# A fitted model's guesses for real and hypothetical materials (not first-principles results)

[ML-r2SCAN+rVV10] amorphous Al19.5Hf12.8Si6.6O47N14 (remark: a learned potential made the glass): energy of formation = -2.9 eV atom⁻¹
[ML-DFT-r2SCAN] film of VB on BP(001): γ_int = 2.5 J/m²
[ML-DFT-r2SCAN] ordered Ti5Zn0.5Hg3.5CoN4 in P3m1, trigonal, (10-10)-oriented surface: workfunction = 4.0 eV
[ML-r2SCAN+rVV10] ZnNi8 in P-1, triclinic, Ni–Zn exchange defect, charge: 0: ΔE for site exchange of a nearby atom pair = -0.1 eV
[ML-DFT-r2SCAN] RaIrGe2Si in I4mm: ΔHf = -0.5 eV atom⁻¹
[ML-DFT-r2SCAN] ZnAl3 in R-3m, (0001) surface: surface formation energy = 0.8 J/m²
[ML-r2SCAN+U] SrFeVO4Cl2 in P2_1/c, monoclinic (remark: without LO-TO splitting): highest-frequency Γ mode without LO–TO splitting = 932 cm-1
[ML-r2SCAN+rVV10] C11H11IO4 in P-1, triclinic: hole effective mass = 7 mₑ